Output of a DFT surrogate for real and hypothetical materials:

ML-r2SCAN+U gives BaCr2(P2S7)2 (P-1) (at 300 K) a lattice thermal conductivity including grain-boundary scattering (100 nm grains) of 1.05 W/(m·K).
ML-DFT (r2SCAN) gives Ca2Mg(CO3)3 (P31c) (at 300 K) a lattice thermal conductivity including grain-boundary scattering (100 nm grains) of 1.88 W/(m·K).
ML-DFT (r2SCAN) predicts that barium hydride iodide (BaHI) (P4/nmm) (at 300 K) has a lattice thermal conductivity including grain-boundary scattering (100 nm grains) of 1.81 W/(m·K).
ML-r2SCAN+rVV10 predicts that potassium hexachlorostannate (K2SnCl6) (Fm-3m) (at 300 K) has a lattice thermal conductivity including grain-boundary scattering (100 nm grains) of 0.53 W/(m·K).
ML-DFT (r2SCAN) gives α-lithium praseodymium tungstate (at 300 K) a lattice thermal conductivity including grain-boundary scattering (100 nm grains) of 1.64 W/(m·K).
ML-r2SCAN+rVV10 gives Ba3BiO3I3 (Pnma) (at 300 K) a lattice thermal conductivity including grain-boundary scattering (100 nm grains) of 0.63 W/(m·K).
ML-DFT (r2SCAN) gives Al2PtO4 (Pbca) (at 300 K) a lattice thermal conductivity including grain-boundary scattering (100 nm grains) of 12.9 W/(m·K).
ML-r2SCAN+rVV10 predicts that Dy2ThTl2TeSe5 (Immm) (at 300 K) has a lattice thermal conductivity including grain-boundary scattering (100 nm grains) of 0.81 W/(m·K).
ML-DFT (r2SCAN) gives Mn2GeS4 (Cmmm) (at 300 K) a lattice thermal conductivity including grain-boundary scattering (100 nm grains) of 2.35 W/(m·K).
ML-DFT (r2SCAN) gives magnesium selenide (MgSe) (P6_3/mmc) (at 300 K) a lattice thermal conductivity including grain-boundary scattering (100 nm grains) of 4.17 W/(m·K).
ML-DFT (r2SCAN) gives La2ZnO4 (C2/m) (at 300 K) a lattice thermal conductivity including grain-boundary scattering (100 nm grains) of 1.87 W/(m·K).
ML-r2SCAN+rVV10 gives MgTiCd4Se4S3 (P-1) (at 300 K) a lattice thermal conductivity including grain-boundary scattering (100 nm grains) of 1.05 W/(m·K).
ML-r2SCAN+U predicts that Zn8Co7Cu8NiF48 (P4_2nm) (at 300 K) has a lattice thermal conductivity including grain-boundary scattering (100 nm grains) of 2.40 W/(m·K).
ML-r2SCAN+rVV10 predicts that BaMgNi2O6 (R-3) (at 300 K) has a lattice thermal conductivity including grain-boundary scattering (100 nm grains) of 10.1 W/(m·K).
ML-r2SCAN+rVV10 predicts that germanium monoxide (GeO) (P1) (at 300 K) has a lattice thermal conductivity including grain-boundary scattering (100 nm grains) of 3.52 W/(m·K).
ML-r2SCAN+rVV10 predicts that Ba3Al2Cd3S8Cl2 (Cmmm) (at 300 K) has a lattice thermal conductivity including grain-boundary scattering (100 nm grains) of 0.73 W/(m·K).
ML-DFT (r2SCAN) predicts that Ca3AlN3 (Cmce) (at 300 K) has a lattice thermal conductivity including grain-boundary scattering (100 nm grains) of 3.34 W/(m·K).
ML-DFT (r2SCAN) predicts that Er6ZrPdI2Cl10 (P-1) (at 300 K) has a lattice thermal conductivity including grain-boundary scattering (100 nm grains) of 0.83 W/(m·K).
ML-r2SCAN+rVV10 predicts that Ba2MgSe3 (Pnma) (at 300 K) has a lattice thermal conductivity including grain-boundary scattering (100 nm grains) of 1.34 W/(m·K).
ML-DFT (r2SCAN) gives BaRaSr6O8 (Pm-3m) (at 300 K) a lattice thermal conductivity including grain-boundary scattering (100 nm grains) of 1.91 W/(m·K).
ML-DFT (r2SCAN) gives Ba6HoGd(BO3)6 (R-3) (at 300 K) a lattice thermal conductivity including grain-boundary scattering (100 nm grains) of 1.21 W/(m·K).
ML-DFT (r2SCAN) gives NaInGeO4 (Pnma) (at 300 K) a lattice thermal conductivity including grain-boundary scattering (100 nm grains) of 3.68 W/(m·K).
ML-DFT (r2SCAN) predicts that MgPdO3 (R-3) (at 300 K) has a lattice thermal conductivity including grain-boundary scattering (100 nm grains) of 13.3 W/(m·K).
ML-DFT (r2SCAN) predicts that Rh(VO3)3 (P6_3) (at 300 K) has a lattice thermal conductivity including grain-boundary scattering (100 nm grains) of 1.93 W/(m·K).